Machine-learning estimates, not calculations

formula  symmetry  system  functional  remark  result
theta-Al2O3  -  nearest-neighbor pair of a Na atom occupying an Al site and a Ge_Al substitution  ML-predicted HSE06  shallow levels aren't counted  energy of the +2/+1 transition above the valence band top 0.05 eV
wurtzite GaN  P63mc  vacancy of N next to a vacancy of N  surrogate HSE06  shallow levels aren't counted  E_C − ε(+2/+1) 0.8 eV
wurtzite AlN  P63mc  first-neighbour pair formed by a vacancy left by a missing N atom and the N vacancy  surrogate HSE06  -  binding energy in the neutral charge state 1.03 eV
3C-SiC  -  Te_Si substitution beside molybdenum in place of one carbon atom  ML-predicted HSE06  shallow levels aren't counted  energy of the +4/+3 transition above the valence band top 0.46 eV
monoclinic HfO2  -  substitutional Cd on the Hf site with the I_O substitutional defect as its nearest neighbour  ML-predicted HSE06  -  binding energy with the Fermi level at mid-gap 1.46 eV
ZrO2  P42/nmc  Co(i) [+2], tetragonal  ML-predicted r2SCAN  -  migration energy 2.22 eV
Ga2O3  C2/m  Nb on the Ga site paired with a Ga vacancy in charge state -1, β-phase  ML-predicted HSE06  -  migration energy 2.82 eV
silicon  -  complex of Li at an interstitial site and interstitial H at nearest-neighbour separation  surrogate HSE06  -  binding energy in the neutral charge state 1.59 eV